Surrogate-model predictions

At the estimated r2SCAN+rVV10 level, the hexagonal WSe2(0001)/tetragonal AlInP2(112) [zincblende (110)] interface shows a W_sep of 0.3 J/m².